Estimates for ideal, clean interfaces

When fcc copper(100) on orthorhombic trinickel boride (010) is calculated with surrogate r²SCAN+rVV10, the W_sep is 4.17 J/m².

When calcium(001)/palladium monosilicide (011) is calculated with surrogate r²SCAN+rVV10 (remark: this method has passed no lab check, and failed one on pairs that react), the W_sep is 2.35 J/m².